Estimates, from a fitted model

For each compound: ML-estimated enthalpy of formation [eV/atom]; ML-estimated mean atomic volume [Å³]; ML-estimated point of fusion [kelvin]; ML-estimated Young's modulus [GPa]; ML-estimated room-temperature thermal conductivity [W m⁻¹ K⁻¹]
Cs6NdCo2I13 is -1.38 45.4 800 14.7 0.431
ordered Sn0.5Ge0.5Se2 is -0.38 28.3 896 31.5 1.50
NbIn2 is -0.11 21.1 1428 141 14.0
K3CuCl5 is -1.75 27.3 734 19.0 1.19
Fm-3m LaK3I6 is -1.69 46.7 848 13.5 0.62
AsCs3S4 is -1.10 35.2 933 15.3 0.77
ZrN2 is -1.27 10.11 2386 424 27.1
HfAu is -0.59 19.07 2119 187 36.9
TePd4 is -0.24 15.95 1277 82 13.4
Cu3Pb is 0.06 15.05 976 93 61
BaHN (Pnma, orthorhombic) is -0.72 17.56 932 47.0 2.06
Mo0.27Pt2.73 is -0.07 15.06 1797 205 25.8
R-3 LiPCl6 is -1.04 23.3 363 20.5 1.32
Mg0.4Cu0.6O is -1.69 9.83 1654 171 6.0
K2HfCl6 is -2.27 27.8 1015 21.3 1.06
Sb3Pd5 (Pbam, orthorhombic) is -0.51 17.70 1191 75 13.4
Rh3In14 is -0.27 22.5 742 78 19.0
Be3As2 (beryllium arsenide) is -0.28 14.31 1766 130 16.2
K3PrI6 is -1.68 44.8 848 14.4 0.54
NbSi3 is -0.45 14.59 1965 331 26.6
CeGdO3 is -3.81 15.15 2462 160 2.61
K2NaGdI6 is -1.62 42.5 827 16.1 0.59
YbGa5CuO10 is -2.33 10.86 1877 185 4.72
Cs2CrS4 is -1.06 32.3 920 16.9 0.91
IrP (iridium monophosphide) is -0.60 14.25 1740 245 17.7
HfAl0.98Zn2.02 is -0.40 16.36 1505 178 51
RhSO4F (Pnma, orthorhombic) is -1.38 11.95 950 99 4.32
AlZn9P7 is -0.42 18.41 1463 104 3.41
Sn3Pd2 is -0.51 20.6 1028 91 28.9
Nd2Y is -0.06 33.4 1302 45.7 10.2
GdCr4Al8 is -0.26 15.87 1633 174 8.3
IrGa5 is -0.33 16.58 917 131 6.4